| compound | functional | remark | n-type SBH [eV] |
|---|---|---|---|
| ZnCl$_{2}$(010) covered by TiN(100) | ML-r²SCAN+rVV10 with HSE06 band edges | this method failed a lab check | 1.24 |